ML-r2SCAN+rVV10 predicts that Zr15Se21S64 glass (remark: a learned potential made the glass) has a dens. of 3.15 g/cm³.

ML-r2SCAN+rVV10 gives a (10-11)-oriented Ba2Bi2Ca surface (P-3m1) (from the bulk band edges) an ionization energy of 2.80 eV.

ML-DFT-HSE06 gives Fe3O6Sb (P6522) an optical dielectric constant of 5.15.

ML-HSE06 + spin-orbit coupling gives the In0.25Al0.125Ga0.625As/Al0.9375Ga0.0625As interface, strained to In0.625Al0.375As (001) (remark: this method failed a lab check) a conduction band lineup (Al0.9375Ga0.0625As measured from In0.25Al0.125Ga0.625As) of 0.46 eV.

ML-r2SCAN+rVV10 gives CaFe2O4 (P42/n) a total (electronic + ionic) dielectric constant of 13.7.

ML-DFT-r2SCAN predicts that OsSn2 (Fddd) (remark: without LO-TO splitting) has a highest Γ-point phonon frequency of 228 1/cm.

ML-r2SCANh predicts that Sn4Ta2O13 (C2/c) has an optical dielectric constant of 4.21.

ML-r2SCAN+rVV10 gives MnSe4Sn (P2/m) a G-modulus of 18.5 GPa.

ML-r2SCAN+U+rVV10 predicts that NiO2 (R-3m) (at 300 K) has an isotopically pure lattice thermal conductivity of 223 W m⁻¹ K⁻¹.

ML-r2SCAN+U predicts that F4MnSr (Fm-3m) has an incompressibility of 80 GPa.

ML-r2SCAN+rVV10 predicts that 35.5ZnO·30.1SnO2·26.9WO3·7.5In2O3 glass (remark: a learned potential made the glass) has a Young's modulus of 85 GPa.

ML-r2SCAN with HSE06 band edges predicts that an In-site vacancy (V_In) in ordered In0.25Al0.75N (Cm) (remark: further charges may be stable) has an E(0/+) - E_VBM of 1.18 eV.